(110) B2 Br8 Mg1 surface in C2/c, #15, from the bulk band edges; ML-r²SCAN+rVV10; valence band maximum below the vacuum level 7.39 eV